Machine-learning estimates, not calculations

PtIn₂(110) on a Ti₅Si₃(101̄0) substrate was studied in ML-predicted r2SCAN+rVV10, where its work of separation W_sep equals 3 J m⁻².

Ac(111) on a TiN(100) substrate was studied in ML-predicted r2SCAN+rVV10, where its work of separation W_sep equals 1.6 J m⁻².

ThN(100) on a PdTe(0001) substrate was studied in ML-predicted r2SCAN+rVV10, where its work of separation W_sep equals 2.8 J m⁻².

AlP(110) on a tetragonal PbTiO₃(100) substrate was studied in ML-predicted r2SCAN+rVV10, where its work of separation W_sep equals 1.1 J m⁻².

Within ML-predicted r2SCAN+rVV10, TiTc(111) on a Ti₃Al(0001) substrate is found to have a work of separation W_sep of 4.8 J m⁻².

Within ML-predicted r2SCAN+rVV10, Pb(100) on a LuMg(100) substrate is found to have a work of separation W_sep of 2 J m⁻².

Within ML-predicted r2SCAN+rVV10, CoSn(202̄1) on a Sr₂PdO₃(001) substrate (remark: this method failed a lab check: work of separation) is found to have a work of separation W_sep of 0.8 J m⁻².

Fm-3m Co2FeAl(110) on P63/mmc MoSe2(0001) was studied in ML-predicted r2SCAN+rVV10 (remark: this method failed a lab check: work of separation), where its work of separation W_sep equals 1.1 J m⁻².